Values estimated by a neural network (not calculations)

According to ML-DFT (r2SCAN), Pt3NiIn8Mg2 (space group P-3) has an estimated band gap of 0.00 eV.

At the ML-r2SCAN+U level, WHfO4 (space group Cmcm) shows an estimated band gap of 1.46 eV.

At the ML-r2SCAN+rVV10 level, MnGa2F6 (space group Pnma) shows an estimated band gap of 3.56 eV.

At the ML-DFT (r2SCAN) level, Gd12Nb3VO28 (space group C2/m) shows an estimated band gap of 2.32 eV.

At the ML-DFT (r2SCAN) level, MgCo6Fe5 (space group Immm) shows an estimated band gap of 0.00 eV.

According to ML-DFT (r2SCAN), Zr2Co5Si (space group Pbam) has an estimated band gap of 0.00 eV.

At the ML-DFT (r2SCAN) level, SnPd2La2P (space group C2/m) shows an estimated band gap of 0.00 eV.

According to ML-r2SCAN+rVV10, Bi5Sn3Tb (space group P4/mmm) (remark: 4f levels left out) has an estimated band gap of 0.00 eV.